At the ML-r²SCAN level, Zn2HfTiN4 (Cc) (remark: without LO-TO splitting) shows a highest optical phonon frequency at Γ of 756 cm⁻¹.
At the ML-r²SCAN+rVV10 level, CrV2S6 (P2/c, no. 13) (remark: without LO-TO splitting) shows a highest optical phonon frequency at Γ of 431 cm⁻¹.
At the ML-r²SCAN level, Sr2Ca4Y3Sn3N9 (P-1, no. 2) (remark: without LO-TO splitting) shows a highest optical phonon frequency at Γ of 627 cm⁻¹.
At the ML-r²SCAN+U level, Na2NiTiO4 (C2/c, no. 15) (remark: without LO-TO splitting) shows a highest optical phonon frequency at Γ of 653 cm⁻¹.
According to ML-r²SCAN, GdNbSiN4 (Fddd, no. 70) (remark: without LO-TO splitting) has a highest optical phonon frequency at Γ of 984 cm⁻¹.
At the ML-r²SCAN level, YPtP (P-62m, no. 189) (remark: without LO-TO splitting) shows a highest optical phonon frequency at Γ of 310 cm⁻¹.
According to ML-r²SCAN, K3DySb2O8 (P-1, no. 2) (remark: without LO-TO splitting) has a highest optical phonon frequency at Γ of 795 cm⁻¹.
According to ML-r²SCAN+rVV10, Tl4CoCl6 (P4/mnc, no. 128) (remark: without LO-TO splitting) has a highest optical phonon frequency at Γ of 265 cm⁻¹.
At the ML-r²SCAN level, LiGdPdSn (F-43m, no. 216) (remark: without LO-TO splitting) shows a highest optical phonon frequency at Γ of 268 cm⁻¹.
According to ML-HSE06, Fr3Rb(TeO3)2 (P-3m1, no. 164) (remark: without LO-TO splitting) has a highest optical phonon frequency at Γ of 803 cm⁻¹.
At the ML-r²SCAN+U level, MgNiSnO4 (Imma, no. 74) (remark: without LO-TO splitting) shows a highest optical phonon frequency at Γ of 666 cm⁻¹.
At the ML-r²SCAN level, SrAl2Cd2S6 (Ama2, no. 40) (remark: without LO-TO splitting) shows a highest optical phonon frequency at Γ of 488 cm⁻¹.